Estimates for ideal, clean interfaces

| formula | method | remark | result |
|---|---|---|---|
| Im-3m V(111) on P-3m1 Ho2O2Se(0001) | ML-estimated r2SCAN+rVV10 | this method failed a lab check: work of separation | ideal work of separation (W_sep) 2.28 J/m^2 |
| Pt(100) (Fm-3m) covered by MoN(10-10) (P63mc) | ML-estimated r2SCAN+rVV10 | - | ideal work of separation (W_sep) 4.2 J/m^2 |
| P6222 NbGe2(0001) on Pm-3m LaPd3(111) | ML-estimated r2SCAN+rVV10 | - | ideal work of separation (W_sep) 2.65 J/m^2 |
| ZnTiO3(0001) (R-3) covered by TaN(10-10) (P-62m) | ML-estimated r2SCAN+rVV10 | this method failed a lab check: work of separation | ideal work of separation (W_sep) 2.81 J/m^2 |
| MoS2(0001) (R3m) covered by In(101) (I4/mmm) | ML-estimated r2SCAN+rVV10 | this method failed a lab check: work of separation | ideal work of separation (W_sep) 0.47 J/m^2 |
| Fd-3m PrMg2(100) on Pm-3m NdCd(100) | ML-estimated r2SCAN+rVV10 | - | ideal work of separation (W_sep) 1.85 J/m^2 |
| Zr(0001) on LaAlO3(10−10) (rhombohedral perovskite structure) | ML-estimated r2SCAN+rVV10 | this method failed a lab check: a work of adhesion's change between two substrates | separation work 2.47 J/m^2 |
| I4/mcm Co2B(101) on Pm-3m KMgF3(100) | ML-estimated r2SCAN+rVV10 | this method failed a lab check: work of separation | ideal work of separation (W_sep) 0.8 J/m^2 |
| TlCl(100) (Pm-3m) covered by Ti3AlC2(0001) (P63/mmc) | ML-estimated r2SCAN+rVV10 | this method failed a lab check: work of separation | ideal work of separation (W_sep) 1.04 J/m^2 |
| CoSi2(110) (Fm-3m) covered by Nb4AlC3(0001) (P63/mmc) | ML-estimated r2SCAN+rVV10 | - | ideal work of separation (W_sep) 4.52 J/m^2 |
| Be(0001) coating on MoB(110) | ML-estimated r2SCAN+rVV10 | this method has passed no lab check, and failed one on pairs that react | separation work 3.33 J/m^2 |
| CuBSe2(101) (I-42d) covered by PrAlO3(01-12) (R-3c) | ML-estimated r2SCAN+rVV10 | - | ideal work of separation (W_sep) 1.28 J/m^2 |
| Cd(0001) on NaTaO3(001) (orthorhombic perovskite structure) | ML-estimated r2SCAN+rVV10 | this method failed a lab check: a work of adhesion's change between two substrates | separation work 0.45 J/m^2 |
| LaSn3(111) (Pm-3m) covered by Zr(0001) (P63/mmc) | ML-estimated r2SCAN+rVV10 | - | ideal work of separation (W_sep) 2.58 J/m^2 |
| LaRh2(110) (Fd-3m) covered by Ni2Si(100) (Pnma) | ML-estimated r2SCAN+rVV10 | - | ideal work of separation (W_sep) 3.67 J/m^2 |
| PaN(100) (Fm-3m) covered by IrGe(001) (Pnma) | ML-estimated r2SCAN+rVV10 | - | ideal work of separation (W_sep) 2.77 J/m^2 |
| YIr2(110) (Fd-3m) covered by LaCuO3(11-20) (R-3c) | ML-estimated r2SCAN+rVV10 | - | ideal work of separation (W_sep) 4.49 J/m^2 |
| CaMg2Sb2(0001) (P-3m1) covered by ScPt(110) (Pm-3m) | ML-estimated r2SCAN+rVV10 | this method failed a lab check: work of separation | ideal work of separation (W_sep) 1.37 J/m^2 |
| AlN(0001)A (P63mc) covered by CsICl2(01-12) (R-3m) | ML-estimated r2SCAN+rVV10 | - | ideal work of separation (W_sep) 0.42 J/m^2 |
| Si(110) (Fd-3m) covered by Bi(01-12) (R-3m) | ML-estimated r2SCAN+rVV10 | this method failed a lab check: work of separation | ideal work of separation (W_sep) 1.49 J/m^2 |
| Na3Sb(10-10) (P63/mmc) covered by Sr3SiO5(110) (P4/ncc) | ML-estimated r2SCAN+rVV10 | - | ideal work of separation (W_sep) 1.31 J/m^2 |
| P6/mmm BaAg5(11-21) on Pm-3n Nb3Au(100) | ML-estimated r2SCAN+rVV10 | - | ideal work of separation (W_sep) 2.49 J/m^2 |
| LaH2(110) (Fm-3m) covered by LaCd(100) (Pm-3m) | ML-estimated r2SCAN+rVV10 | - | ideal work of separation (W_sep) 1.43 J/m^2 |
| P-6m2 TaN(11-20) on I4/mcm CuAl2(101) | ML-estimated r2SCAN+rVV10 | - | ideal work of separation (W_sep) 3.1 J/m^2 |